ML estimates for known or invented materials (not first-principles results).

Sr4Ta2AlBO12 (No. 87)
functional: ML-r2SCAN
m_n* parallel to the (001) plane: 1.05 mₑ

Fr2Cd(SO3)2 (No. 166)
functional: ML-r2SCAN
m_n* parallel to the (001) plane: 0.57 mₑ

Np2CuO6 (No. 136)
functional: ML-r2SCAN+U
m_n* parallel to the (001) plane: 3.9 mₑ

Ag3Ga3TiS8 (No. 166)
functional: ML-r2SCAN
m_n* parallel to the (001) plane: 0.92 mₑ

CsNa2BiCl6 (No. 146)
functional: ML-r2SCAN+rVV10
m_n* parallel to the (001) plane: 1.66 mₑ

ThSnO3 (No. 148)
functional: ML-r2SCAN+rVV10
m_n* parallel to the (001) plane: 0.97 mₑ

NaGdSe2 (No. 166)
functional: ML-r2SCAN+rVV10
m_n* parallel to the (001) plane: 0.52 mₑ

RbBa2LaF8 (I-4m2)
functional: ML-r2SCAN
m_n* parallel to the (001) plane: 23.3 mₑ

LuGaTeO6 (No. 163)
functional: ML-r2SCAN
m_n* parallel to the (001) plane: 0.40 mₑ

Na2K2HgBi2 (R-3m)
functional: ML-r2SCAN+rVV10
m_n* parallel to the (001) plane: 0.245 mₑ

KTl2AsBr6 (No. 148)
functional: ML-r2SCAN+rVV10
m_n* parallel to the (001) plane: 0.91 mₑ

Cr3VSb2(PO4)6 (R3)
functional: ML-r2SCAN+U
m_n* parallel to the (001) plane: 20.5 mₑ

CdGeSe2 (No. 156)
functional: ML-r2SCAN+rVV10
m_n* parallel to the (001) plane: 0.243 mₑ

magnesium chloride (No. 164)
functional: ML-r2SCAN+rVV10
m_n* parallel to the (001) plane: 0.37 mₑ

yttrium niobate (No. 110)
functional: ML-r2SCAN
m_n* parallel to the (001) plane: 0.70 mₑ

RbK2Cr3F12 (No. 166)
functional: ML-r2SCAN
m_n* parallel to the (001) plane: 3.4 mₑ

Ca3Co3(TeO6)(PO4)2 (P321)
functional: ML-r2SCAN+U
m_n* parallel to the (001) plane: 0.72 mₑ

CsCaYB6O12 (No. 146)
functional: ML-r2SCAN
m_n* parallel to the (001) plane: 0.63 mₑ

Ba2TeF2 (No. 139)
functional: ML-r2SCAN+rVV10
m_n* parallel to the (001) plane: 0.69 mₑ

PuH2Cl (No. 166)
functional: ML-r2SCAN+rVV10
m_n* parallel to the (001) plane: 15.6 mₑ

CaMgCr2O8 (No. 164)
functional: ML-r2SCAN
m_n* parallel to the (001) plane: 3.8 mₑ

Hf2ZrPt4Sb4 (No. 121)
functional: ML-r2SCAN
m_n* parallel to the (001) plane: 0.51 mₑ

CsPoF6 (No. 166)
functional: ML-r2SCAN
m_n* parallel to the (001) plane: 1.67 mₑ

RbCaYCl6 (P-31c)
functional: ML-r2SCAN+rVV10
m_n* parallel to the (001) plane: 6.5 mₑ